Output of a DFT surrogate for real and hypothetical materials (not simulated directly)

With ML-DFT (r2SCAN), we obtain for a neutral Al vacancy in LaIr4Al8 (I4/mmm) (Al-rich) a formation energy of 2.16 eV.

With ML-r2SCAN with HSE06's shift, we obtain for melt-quenched amorphous SiMgOx (Si:Mg = 62:38) (remark: a learned potential made the glass; this method failed a lab check) a predicted Tauc gap of 6.11 eV.

With ML-DFT (r2SCAN), we obtain for the (111) surface of Co2AlTi2 (Cmmm) a specific surface energy of 2.13 J/m².

With ML-r2SCAN+rVV10, we obtain for the I41md NbAs(001)/F-43m InAs(100) interface (remark: this method failed a lab check) a W_sep of 3.09 J/m².

With ML-r2SCAN+U, we obtain for monoclinic O19S2W5 (P21, no. 4) an E_form of -1.93 eV atom⁻¹.

Calculations on a TiS2 contact to PtTe2 monolayer with ML-r2SCAN+rVV10 yield an unrelaxed work of separation W_sep of 0.31 J/m².

Calculations on monoclinic AmBr2I4Y (C2, no. 5) with ML-hybrid DFT (HSE06) yield a predicted band gap of 2.25 eV.

Calculations on a (001)-oriented surface of tetragonal Al4GaAs5 (aluminum gallium arsenide) (I-4, no. 82) with ML-r2SCAN+rVV10 yield a valence band maximum below the vacuum level of 5.54 eV.

With ML-r2SCAN+rVV10, we obtain for melt-quenched amorphous InAlSiOx (In:Al:Si = 58:37:5) (remark: a learned potential made the glass) a ΔE_f of -2.36 eV atom⁻¹.

Calculations on GeSiSe4 (P213) with ML-DFT (r2SCAN) yield a static k value of 7.5.

Calculations on the Al3Sc(111)/brookite-structured TiO2(110) interface with ML-r2SCAN+rVV10 with HSE06 band edges yield an electron injection barrier of 0.25 eV.

Calculations on a neutral O vacancy in Sm3O3(PO4) (C2/m) (O-rich) with ML-DFT (r2SCAN) yield a formation energy of 5.27 eV.